Machine-learning estimates.

ML-r²SCAN+rVV10 gives monolayer α-In2Se3 (octahedral In down) on Ru(10-11) a work of separation without relaxation of 3.69 J m⁻².

ML-r²SCAN+U predicts that ZnWO3(SO3)·H2O [P-1] has a hole effective mass of 6.4 mₑ.

ML-r²SCAN+rVV10 gives amorphous Ti0.76Si0.24O2 (remark: a learned potential made the glass) a material density of 3.42 g cm⁻³.

ML-HSE06 hybrid DFT gives amorphous Sr49Sb32Ti19 oxide (remark: a learned potential made the glass) an estimated bandgap with tail states of 4.41 eV.

ML-r2SCAN meta-GGA gives Nb3TeIBr3At3 [P3m1] a r2SCAN electronic dielectric constant of 7.81.

ML-r2SCAN meta-GGA predicts that UY2Ca3P6 [C2/m] has a hole effective mass of 1.34 mₑ.

ML-r2SCAN meta-GGA gives the (131) surface of Rb2YF5 [Cmcm] a surface energy per unit area of 0.31 J m⁻².

ML-HSE06 hybrid DFT gives NpKCs2O5 [Immm] an estimated band gap of 3.03 eV.